Estimated by a model fitted to DFT

compound; functional; remark; work per unit area to separate the interface into two free surfaces [J/m2]
Pm-3m SrMg(100) on P-4m2 AlInP2(001) [zincblende (100)]; estimated r2SCAN+rVV10; this method failed a lab check: work of separation; 1.82
cubic YH2(111)/cubic LiBr(100) interface; estimated r2SCAN+rVV10; this method failed a lab check: work of separation; 0.4
cubic Ti3AlN(100)/cubic ZnCr2O4(100) interface; estimated r2SCAN+rVV10; this method failed a lab check: work of separation; 3.86
tetragonal YSi2(103)/cubic TiIr3(100) interface; estimated r2SCAN+rVV10; -; 5.49